Within ML-r²SCAN+U, Co2(SeO3)F2 [Pnma] (remark: without LO-TO splitting) is found to have a highest phonon wavenumber at q = 0 (without LO–TO splitting) of 815 1/cm.
Within ML-r²SCANh, GaFeCu$_2$O$_5$ [C2/c] (remark: without LO-TO splitting) is found to have a highest phonon wavenumber at q = 0 (without LO–TO splitting) of 690 1/cm.
Within ML-r²SCAN+rVV10, Ca$_5$Te$_4$Po [Immm] (remark: without LO-TO splitting) is found to have a highest phonon wavenumber at q = 0 (without LO–TO splitting) of 204 1/cm.
Within ML-r²SCAN+rVV10, NaI [P63mc] (remark: without LO-TO splitting) is found to have a highest phonon wavenumber at q = 0 (without LO–TO splitting) of 165 1/cm.
LiAl2In3CuF12 [Pnc2] was studied in ML-r2SCAN (remark: without LO-TO splitting), where its highest phonon wavenumber at q = 0 (without LO–TO splitting) equals 647 1/cm.
CsK$_8$P$_4$ClO$_{18}$ [R3] was studied in ML-HSE06+D3 (remark: without LO-TO splitting), where its highest phonon wavenumber at q = 0 (without LO–TO splitting) equals 1186 1/cm.
Within ML-r2SCAN, Y$_4$MoIrO$_{10}$ [Pm] (remark: without LO-TO splitting) is found to have a highest phonon wavenumber at q = 0 (without LO–TO splitting) of 747 1/cm.
Cs2Ge4O9 [P212121] was studied in ML-r²SCAN0 (remark: without LO-TO splitting), where its highest phonon wavenumber at q = 0 (without LO–TO splitting) equals 972 1/cm.
Within ML-r2SCAN, Ca$_5$Cd$_3$Cu$_2$S$_{10}$ [P$\bar{1}$] (remark: without LO-TO splitting) is found to have a highest phonon wavenumber at q = 0 (without LO–TO splitting) of 328 1/cm.
Within ML-r2SCAN, RbBaScWO$_6$ [Pmc2$_1$] (remark: without LO-TO splitting) is found to have a highest phonon wavenumber at q = 0 (without LO–TO splitting) of 862 1/cm.
Sr$_4$SiSe$_2$ [I$\bar{4}$2d] was studied in ML-HSEsol (remark: without LO-TO splitting), where its highest phonon wavenumber at q = 0 (without LO–TO splitting) equals 226 1/cm.
MgSe$_2$O$_5$ [Pbcn] was studied in ML-PBE0 (remark: without LO-TO splitting), where its highest phonon wavenumber at q = 0 (without LO–TO splitting) equals 935 1/cm.